Estimates, from a fitted model

Columns: ML-estimated Debye temperature [K]; ML-estimated coefficient of linear thermal expansion [10⁻⁶/K]; ML-estimated thermal conductivity κ [W m⁻¹ K⁻¹]; ML-estimated average atomic volume [Å³ per atom]; ML-estimated point of fusion [K]
intermetallic Zr0.9Cr0.1 is 227 9 8.3 22 1578
GeSnSr is 235 16 2.59 29 1150
intermetallic Co1.5Mn1.5Ga is 380 15 10.6 12.5 1453
Yb2Mo3O12 (ytterbium molybdenum oxide) is 337 7.7 3.12 14.7 1533
Rb2La2Cu3F14 (rubidium lanthanum copper fluoride) is 292 17 1.30 14.6 1159
KCd is 133 44 17.2 39 544
Ge0.9Cr0.1Te is 212 15 1.20 27 821
Al2Be3Ge6O18 is 602 0.8 7.6 12.0 1805
Na2Re0.8Os0.2O4 (sodium rhenium osmium oxide) is 317 22 2.05 12.6 998
CsFeSb (cesium iron antimonide) is 149 25 2.46 34 1042
CaAu4P3 (calcium gold phosphide) is 187 15 11.4 19.1 1139
intermetallic Fe2Ru is 477 10 41.0 12.5 1775
MgPdAu is 227 16 78 16.2 1352
Re7Mo3 is 357 6.9 19.4 15.0 2656
Fe0.77Co0.23 is 461 10 85 11.8 1715
BaBi2GeS6 is 208 13 0.55 26 1151
La6Cr6As17 (lanthanum chromium arsenide) is 276 14 4.95 20 1517
LuRu3Si2 is 397 8 14.7 15.1 2151
GdNiGe (gadolinium nickel germanide) is 285 13 10.2 18.1 1623
intermetallic GdAuBi [P63mc] is 179 13 1.49 26 1464
Na2Ti2Nb2O (sodium titanium niobium oxide) [I4/mmm] is 306 15 6.5 17.8 1401
Cu2MnSi is 339 16 26.9 12.3 1180
CeMn3 is 270 15 3.95 17.2 1310
GeSbSc3Te7 is 204 15 0.80 29 1248
CdF6Si [R-3] is 313 26 3.20 12.8 880
Ni2O (nickel oxide) is 391 13 23.9 10.0 1466
intermetallic Tb3NdGa6Au7 is 229 15 15.9 19.6 1411
BaOs2 is 152 9 7.4 22 1732
Ca0.92Sn4.65Sb7.35Ni4 is 268 14 14.9 23 1013
Mo5Si1.65P1.35 is 403 7.7 13.8 14.2 2153
Ni15In2S15 (nickel indium sulfide) is 347 13 8.7 15.2 1298
Sn4Be7As6 (tin beryllium arsenide) is 351 10 11.2 18.2 1153